Bi3Si/a-HfO2; ML-r2SCAN (remark: a learned potential made the glass; this method failed a lab check); effective work function of the metal on the dielectric: 4.3 eV
crystalline CuPtN2/a-HfO2; ML-r2SCAN (remark: a learned potential made the glass; this method failed a lab check); effective work function of the metal on the dielectric: 4.6 eV